# Learned estimates of DFT results for materials that may not exist (not calculations)

Compound  Space group  Method  Result
CaPd4AuSn2  R-3m, rhombohedral  ML-r²SCAN  reflectance (650 nm) 56 %
Ca11GaSb9  Iba2  ML-r2SCAN+rVV10  electron mass (along c) 1.7 m_e
Fm-3m CoSi2(111) on P4/mmm MnAl(201)  -  ML-r2SCAN+rVV10  contact potential 0.9 eV
SrMgCu2F8  Cmmm, orthorhombic  ML-r2SCAN + SOC  conduction spin splitting coefficient α 0.000 eV Å
HfTe4As2SeS  Cmmm, orthorhombic  ML-r2SCAN+rVV10  rms Fermi velocity 4.8 ×10⁵ m/s
PtMgSeS2  C2/m, monoclinic  ML-r2SCAN+rVV10 and r2SCAN  highest polar longitudinal frequency 370 cm-1
BiSrMnO6  P-1, triclinic  ML-r²SCAN  log moment slope with log volume 0.2
LaIn4Hg2Se8S2  P1, triclinic  ML-r2SCAN+rVV10 and r2SCAN  hole Frohlich coupling 2.2
CuHg2AlS4  I-4, tetragonal  ML-r²SCAN  Debye temperature of the mean phonon frequency 377 K
CaIn4Al5  P4/mmm, tetragonal  ML-r²SCAN  resistivity times mean free path 10 ×10⁻¹⁶ Ω m²
hexagonal Hf5Al3N(10-10) on rhombohedral Ba2BiSbO6(0001)  -  ML-r2SCAN+rVV10  shortest distance across 1.8 Å
Al2Cr3Sb5Ru3Pb2O30  P42nm, tetragonal  ML-r2SCAN+U shifted to the HSE06 gap  refractive index at 589 nm (along c) 2.6